A fitted model's guesses for materials that may not exist (not simulated directly).

V2FeMg in Pmma | ML-r2SCAN | ρ0λ along the best axis 11.6 ×10⁻¹⁶ Ω m²
ScPd4In in C2/m | ML-r2SCAN | ρ0λ along the best axis 11.5 ×10⁻¹⁶ Ω m²
monoclinic Ca₂LaYTe₄ in P2/m | ML-r2SCAN+rVV10 | ρ0λ along the best axis 20.8 ×10⁻¹⁶ Ω m²
hexagonal Hf₂YNbC₄ in P6̄2m | ML-r2SCAN | ρ0λ along the best axis 27.9 ×10⁻¹⁶ Ω m²
triclinic ordered Zn₂Si₀.₇₅Ge₀.₂₅Pd in P1 | ML-r2SCAN | ρ0λ along the best axis 15.5 ×10⁻¹⁶ Ω m²
tetragonal RhAuZnGa in P4mm | ML-r2SCAN | ρ0λ along the best axis 9.9 ×10⁻¹⁶ Ω m²
hexagonal ordered Ti₀.₅Zr₀.₅CuSb in P6̄m2 | ML-r2SCAN | ρ0λ along the best axis 41.6 ×10⁻¹⁶ Ω m²
tetragonal Sr₅Ir₃ in P4/mmm | ML-r2SCAN | ρ0λ along the best axis 25.7 ×10⁻¹⁶ Ω m²
BaAu6In2Ge2 in P-1 | ML-r2SCAN | ρ0λ along the best axis 16.9 ×10⁻¹⁶ Ω m²
Ba2Cu7Al3 in P2/m | ML-r2SCAN | ρ0λ along the best axis 10.8 ×10⁻¹⁶ Ω m²
tetragonal PtFePd₆ in P4/mmm | ML-r2SCAN | ρ0λ along the best axis 9.0 ×10⁻¹⁶ Ω m²
orthorhombic GaZn₅Au₇ in Imm2 | ML-r2SCAN | ρ0λ along the best axis 13.2 ×10⁻¹⁶ Ω m²
LiDy2Si2 in P4/mbm | ML-r2SCAN | ρ0λ along the best axis 22.2 ×10⁻¹⁶ Ω m²
monoclinic Y₄MgPdPtRh in C2 | ML-r2SCAN | ρ0λ along the best axis 17.0 ×10⁻¹⁶ Ω m²
orthorhombic Mg₂Rh₃P in Cmmm | ML-r2SCAN | ρ0λ along the best axis 13.5 ×10⁻¹⁶ Ω m²
Sc2V4Ru3C3 in C2/c | ML-r2SCAN | ρ0λ along the best axis 15.6 ×10⁻¹⁶ Ω m²